Rough figures, taken from calculations and perturbed at random.

Estimated valence band lineup (SiH measured from LaOBr) for a LaOBr/SiH van der Waals heterostructure (remark: this method failed a lab check: barrier for holes) (approximate r2SCAN+rVV10 with HSE06 band edges): about 2.47 eV.
In the approximate r2SCAN+rVV10 with HSE06 band edges description of a GaS/Sb2Te2Se van der Waals heterostructure, the conduction band lineup (GaS measured from Sb2Te2Se) is 0.91 eV.
Note that the approximate DFT-HSE06 pair binding energy (energy cost of separating the pair) for neutral pair from neutral constituents for the O(N)–V(Al) center in wurtzite AlN (remark: v_Al can rearrange into a lower defect) is 5.23 eV.
The highest saddle-point energy for solute jumps for gallium-vacancy-assisted migration of gallium-site silicon in GaSb (F-43m, No. 216, zinc-blende, q=-2), according to approximate DFT-r2SCAN, is about 2.4 eV.
The approximate r2SCAN+rVV10 with HSE06 band edges prediction for the conduction band lineup (BN measured from SnO) of BN on SnO is about 1.4 eV.
Checked the approximate DFT-HSE06 (+/0) CTL below the CBM for the V(Se)–H(i) center in 2H-Se2W and got 1.35 eV.
Approximate r2SCAN+rVV10 with HSE06 band edges puts the conduction band lineup (MoTeSe measured from Mo0.25W0.75S2) for a MoTeSe/MoxW1−xS2 (x = 0.25) van der Waals heterostructure at about -0.22 eV.
The (0/-) CTL above the VBM for the F(O)–La(Hf) center in HfO4Zr (Pc, No. 7, an ordered alloy), according to approximate PBE0, is 5.4 eV.
This section concerns ruthenium containing dissolved yttrium at 700 kelvin, whose GB segregation free energy in approximate DFT-r2SCAN is -0.8 eV.
For a system consisting of the In(Hf)–H(i) center in monoclinic HfO2, the approximate PBE0 (0/2-) CTL above the VBM is about 4.73 eV.
What does approximate r2SCAN+rVV10 with HSE06 band edges give for the valence band lineup (ZrSe2 measured from GaS) of a GaS/ZrSe2 van der Waals heterostructure (remark: this method failed a lab check: barrier for holes)? about 1.08 eV.
The approximate DFT-HSE06 number for the migration barrier in all three dimensions of Cu migration by the interstitial mechanism in Ge (Fd-3m, diamond-cubic, charge +1) (remark: The lowest form's or the saddle's largest moves, in the smaller cell and then in HSE06, add up to over 0.8 Å, so HSE06's value is less sure) is 0.25 eV.
Here the conduction band lineup (PbI2 measured from BiITe) for a PbI2/BiITe van der Waals heterostructure is given by approximate r2SCAN+rVV10 with HSE06 band edges as about 0.58 eV.
If approximate DFT-HSE06 is used for the Hf(Al)–V(O) center in rhombohedral AlLaO3 (R-3c, No. 167), the resulting pair binding energy (energy cost of separating the pair) for neutral pair from neutral constituents is 0.16 eV.
If you need the barrier to migration along the (1 0 0) plane for iron diffusing interstitially in HfO2 (P21/c, No. 14, monoclinic, q=0, unpaired electrons: 2), approximate DFT-HSE06 gives 2.71 eV.
Applied to Ir(001) deposited on In2O3(110) (bixbyite type) (remark: this method failed a lab check: a work of adhesion's change between two substrates), approximate r2SCAN+rVV10 gives the work of interfacial separation per unit area as 2.47 J m-2.
